{"compound": "rhombohedral Sm2Pt3Ge", "space_group": "No. 166", "system": "(01-12) face", "method": "ML-r2SCAN meta-GGA", "surface energy γ [J/m2]": 1.25}
{"compound": "monoclinic Cs6RbBa6NdHgTe12", "space_group": "No. 12", "method": "ML-r2SCAN+rVV10", "valence-band hole effective mass [m_e]": 1.79}
{"compound": "trigonal CaRhTeO6", "space_group": "No. 149", "system": "calculated at 300 K", "method": "ML-r2SCAN+U", "isotopically pure lattice thermal conductivity [W/(m·K)]": 8.9}
{"compound": "Ta2Ni", "space_group": "Pnma", "system": "(013) surface", "method": "ML-r2SCAN meta-GGA", "WF [eV]": 4.43}
{"compound": "In on N-terminated diamond(001)", "method": "ML-r2SCAN meta-GGA", "specific interface energy γi [J/m2]": 3.42}
{"compound": "monoclinic CuCr2H8", "space_group": "No. 12", "method": "ML-r2SCAN meta-GGA", "CBM effective mass [m_e]": 1.46}
{"compound": "orthorhombic Ba3Ca11", "space_group": "No. 71", "system": "Ca_Ba + Ba_Ca antisite pair, charge: 0", "method": "ML-r2SCAN meta-GGA", "site-exchange energy for two neighboring atoms [eV]": -0.09}
{"compound": "rhombohedral LiGaO2", "space_group": "No. 166", "system": "(10-14) face", "method": "ML-r2SCAN+rVV10", "surface energy γ [J/m2]": 1.11}
{"compound": "triclinic Cu2RuO5", "space_group": "No. 1", "system": "(001) face", "method": "an ML model of the study of adsorption in HSE06+D4 (starting from r2SCAN+rVV10's structures)", "oxygen adsorption energy E_ads at the HSE06-D4 level [eV]": 3.38}
{"compound": "tetragonal LaYFe2Si2", "space_group": "No. 99", "system": "neutral vacancy on the La sublattice (V_La), La-rich growth conditions", "method": "ML-r2SCAN meta-GGA", "defect formation enthalpy ΔHf [eV]": 3.02}
{"compound": "orthorhombic CdSiN2", "space_group": "No. 33", "method": "ML-r2SCANh", "static dielectric constant κ": 10.2}
{"compound": "a-SiO2-Na2O (molar ratio 98:2)", "method": "ML-r2SCAN+rVV10", "remark": "a learned potential made the glass", "formation energy E_f [eV/atom]": -2.96}
{"compound": "tetragonal Sr3AlHO4", "space_group": "No. 140", "method": "ML-r2SCAN and HSE06", "static dielectric constant κ": 17.0}
{"compound": "ilmenite-type CaSnO3", "system": "Sb dopant on a Sn site (Sb_Sn)", "method": "ML-r2SCAN with HSE06 band edges", "remark": "further charges may be stable", "donor level (+1/0) above Ev [eV]": 4.33}
{"compound": "orthorhombic Cs3AsO4", "space_group": "No. 62", "system": "As vacancy migration, ion charge: 2, path: the easiest", "method": "ML-r2SCAN on a learned potential's paths", "diffusion energy barrier [eV]": 1.48}
{"compound": "amorphous Si59Sr31Mg10 oxide", "method": "ML-r2SCAN meta-GGA", "remark": "a learned potential made the glass", "energy of formation [eV/atom]": -3.07}